compound & theory & valence offset (film less substrate) [eV] \\
\hline
hexagonal Si$_{3}$N$_{4}$ (11$\bar{2}$0)/trigonal CaMg$_{2}$N$_{2}$ (0001), coincidence cell 2 & ML-r2SCAN+rVV10 with HSE06 band edges & -1.30 \\
orthorhombic MgSiN$_{2}$ (010)/cubic MgSc$_{2}$S$_{4}$ (100) & ML-r2SCAN+rVV10 with HSE06 band edges & -0.25 \\
Pmc21 InGaN2(010) [wurtzite (10-10)] on I-42d AgGaSe2(101) & ML-r2SCAN+rVV10 with HSE06 band edges & -0.56 \\
cubic CuBr (100)/GeO$_{2}$ (101) [P4$_{1}$2$_{1}$2], coincidence cell 2 & ML-r2SCAN+rVV10 with HSE06 band edges & 3.28 \\